Compound & Space group & Theory & Result \\
\hline
Ba2TaVBiSe5S6 & C2/m, monoclinic & an ML model of an independent-particle absorption spectrum (r2SCAN+rVV10, shifted to HSE06's gap) & optical birefringence at 589 nm 0.46 \\
Hf14InB14Ir6C6 & Pmm2 & ML-r2SCAN meta-GGA & volume 11.8 Å3/atom \\
Mn4Cd3In3CuTe12S2 & Imma & ML-r2SCAN meta-GGA & negative ratio of transverse to axial strain 0.360 \\
Y2Rh5Au2 & R-3m, rhombohedral & ML-r2SCAN meta-GGA & bulk modulus 169 GPa \\
Zr5Zn2Sb2 & Cmce, orthorhombic & ML-r2SCAN meta-GGA & bulk modulus 108 GPa \\
Ni6Ag9GeAu14 & I-4m2, tetragonal & ML-r2SCAN meta-GGA & DOS(EF) 0.412 per eV per atom \\
POF3 & P1 & ML-r2SCAN+rVV10 shifted to the HSE06 gap & predicted onset–gap separation (E_onset − E_gap) 0.532 eV \\
SrRh2O4 & Fd-3m, cubic & ML-r2SCAN meta-GGA & ΣI_IR 3909 km/mol \\
ScZrNiSi2 & C2/m & ML-r2SCAN meta-GGA & elastic constant C66 95.3 GPa \\
Er6Nb8V2N11 & Pm-3m, cubic & ML-r2SCAN meta-GGA & R(450 nm) 45.4 % \\
Na3AgCu2La2O & C2, monoclinic & ML-r2SCAN meta-GGA & ρ_calc 4.89 g/cm^3 \\
Cs4B9Se9 & P-1 & ML-r2SCAN+rVV10 shifted to the HSE06 gap & optical constant n at 589 nm 2.12 \\